Properties predicted by machine learning for materials that may not exist:

When CaLa5Co4 [C2/m] is calculated with ML-DFT (r2SCAN), the worst-axis ρ_0λ is 61 ×10⁻¹⁶ Ω m². When YSc2SiC [P4/mmm] is calculated with ML-DFT (r2SCAN), the DOS(E_F) is 0.472 per eV per atom. When Ca5SSe4 [P3m1] (calculated at 300 K) is calculated with ML-r2SCAN+rVV10, the κ_L at 100 nm grain size is 3.37 W/(m·K). When Ir3MnCu2B3 [Amm2] is calculated with ML-DFT (r2SCAN), the width of the photon-energy range with hyperbolic dispersion is 0.001 eV. We ran ML-r2SCAN+rVV10 on zircon-type HfSiO4(110) with an orthorhombic ScGe(010) overlayer and found that its potential step due to the interface dipole is -0.83 eV. We ran ML-DFT (r2SCAN) on CaPt3Nb2F2 [P6_3/mmc] and found that its energy of cohesion is 5.86 eV atom⁻¹. When Lu3Pb4 [R-3] is calculated with ML-r2SCAN+rVV10, the modulus of elasticity is 50 GPa. When Al2PAs [I-42d] is calculated with ML-r2SCAN+rVV10, the phonon free energy at 100 K is 49.3 meV per atom.